Estimates for ideal, clean interfaces

Q: What does ML-r2SCAN+rVV10 give for Fm-3m Al(111) on Fm-3m CsF(100) (remark: this method failed a lab check: work of separation)?
A: The interface separation energy is 0.2 J m-2.

Q: What does ML-r2SCAN+rVV10 give for P4$_{2}$/mnm IrO$_{2}$(101) grown on I4/mcm V$_{5}$Si$_{3}$(101)?
A: The interface separation energy is 5.1 J m-2.

Task: estimate the ML-r2SCAN+rVV10 result for R$\bar{3}$m CdCl$_{2}$(0001) grown on R$\bar{3}$m KDyS$_{2}$(0001).
Answer: interface separation energy 0.2 J m-2

Q: What does ML-r2SCAN+rVV10 give for R$\bar{3}$m RbErS$_{2}$(10$\bar{1}$4) grown on I$\bar{4}$2d CuBSe$_{2}$(110)?
A: The interface separation energy is 0.4 J m-2.

Q: What does ML-r2SCAN+rVV10 give for I4/mmm Pa(101) on R-3m SrCN2(01-12) (remark: this method failed a lab check: work of separation)?
A: The interface separation energy is 1.2 J m-2.

Q: What does ML-r2SCAN+rVV10 give for P$\bar{3}$m1 Zr$_{5}$Te$_{6}$(10$\bar{1}$0) grown on Fm$\bar{3}$m Pt(100)?
A: The interface separation energy is 3.5 J m-2.

Q: What does ML-r2SCAN+rVV10 give for P4/nmm PrOBr(001) grown on R$\bar{3}$m RbDyO$_{2}$(0001)?
A: The interface separation energy is 0.2 J m-2.

Task: estimate the ML-r2SCAN+rVV10 result for Fm-3m La(100) on Pm-3m ZrIr3(100).
Answer: interface separation energy 4.4 J m-2